These calculated values have been blurred a little, so none is exact

compound, space group, system, method, remark, result
ZnTe, F-43m, "Hf on interstitial sites with charge +1, zinc-blende, unpaired electrons: 3", approximate r2SCAN, "The search reached its limit of time before it had tried every likely hop, so a lower path is likelier than usual; If the spin changes on the way, to 1 unpaired electrons, the barrier in r2SCAN could be as low as 0.99 eV", activation energy for migration (in all three dimensions) 2.23 eV
AlAs, F-43m, "Zn migration by the interstitial mechanism, zinc-blende, charge +2", approximate HSE06, -, migration barrier (in all three dimensions) 0.88 eV
CdTe, F-43m, "Cu_Cd bound to a nearest-neighbour Cd vacancy in charge state -2, zinc-blende, unpaired electrons: 1", approximate r2SCAN, -, energy barrier for diffusion (excluding formation) (in all three dimensions) 1.32 eV
ZrO2, P21/c, "Na atom at an interstitial site with charge +1, monoclinic", approximate r2SCAN, -, migration barrier (within the (-1 0 2) plane) 2.71 eV
TiO2, I41/amd, "interstitial Ag atom [+1], anatase", approximate HSE06, -, migration energy (in all three dimensions) 0.37 eV
SnO, P4/nmm, "migration of interstitial Mn, tetragonal, charge +2, unpaired electrons: 5", approximate r2SCAN, -, migration barrier (within the (0 0 1) plane) 0.29 eV
zinc-blende InP, -, interstitially diffusing Hf in the +2 charge state, approximate r2SCAN, -, hopping barrier for long-range diffusion (in all three dimensions) 1.64 eV
GaN, -, "-3 state of La_Ga + V_Ga complex, wurtzite", approximate r2SCAN, -, diffusion barrier (within the (0 0 1) plane) 2.65 eV
Y2O3, Ia-3, "Cu on interstitial sites with charge +1, bixbyite", approximate r2SCAN, The test that the top is a first-order saddle didn't settle, activation energy for migration (in all three dimensions) 0.96 eV
Pt, Fm-3m, "Au migration by the vacancy mechanism, fcc, on Pt's site, paired with a vacancy of Pt", approximate r2SCAN, -, migration barrier (in all three dimensions) 1.32 eV
wurtzite AlN, -, interstitially diffusing In carrying total charge +1, approximate r2SCAN, "r2SCAN's barrier changed by +0.47 eV from the smaller supercell to the larger, so it may not be converged in the cell's size", kinetic barrier to long-range diffusion (within the (0 0 1) plane) 0.73 eV
La2O3, P-3m1, "Sb migration by the interstitial mechanism, hexagonal, charge +5", approximate HSE06, -, energy barrier for diffusion (excluding formation) (within the (0 0 1) plane) 1.77 eV
BN, F-43m, "diffusing Mo interstitials with charge +2, zinc-blende", approximate r2SCAN, -, migration barrier (in all three dimensions) 2.1 eV
SiC, F-43m, "F interstitial with charge -1, 3C", approximate r2SCAN, "At the lowest form or the saddle a carrier is only weakly bound, and spreads over much of the supercell; At the highest saddle the closed shell isn't the lowest electronic state", energy barrier for diffusion (excluding formation) (in all three dimensions) 3.12 eV
Ga2O3, C2/m, "interstitial Ca, q = +2, β-phase", approximate HSE06, -, kinetic barrier to long-range diffusion (along [0 1 0]) 0.51 eV
ZnSe, F-43m, "interstitial Sb atoms in charge state +1, zinc-blende", approximate r2SCAN, -, hopping barrier for long-range diffusion (in all three dimensions) 0.49 eV